Estimated by a model fitted to DFT

| formula | symmetry | case | method | remark | result |
|---|---|---|---|---|---|
| 2H-MoS2 | P63/mmc | Ga on S's site next to Li on Mo's site | surrogate HSE06 | shallow levels aren't counted | transition level above valence band (0/-1) 0.64 eV |
| polar orthorhombic HfO2 | - | substitutional Be on the Hf site with Li at a site normally held by Hf as its nearest neighbour | ML-HSE06 | shallow levels aren't counted | +1/0 level relative to the VBM 0.83 eV |